AlP(100)/Ga2Te5(101) heterointerface / ML-r2SCAN+rVV10 with HSE06 band edges / VBO (AlP relative to Ga2Te5) -0.62 eV
BeO(10-10)/MnO(100) heterointerface / ML-r2SCAN+rVV10 with HSE06 band edges / VBO (BeO relative to MnO) -2.59 eV
AgBr(100)/In4Te3(010) heterointerface / ML-r2SCAN+rVV10 with HSE06 band edges / VBO (AgBr relative to In4Te3) -1.06 eV
Mg3NF3(100)/SrTiO3(100) heterointerface / ML-r2SCAN+rVV10 with HSE06 band edges / VBO (Mg3NF3 relative to SrTiO3) 0.30 eV